Rough figures, taken from calculations and perturbed at random

Within approximate HSE06, substitutional N on the O site in the first coordination shell of the Si_Hf substitutional defect in monoclinic HfO2 in P21/c is found to have a E(+2/-1) − E_VBM of 2.35 eV.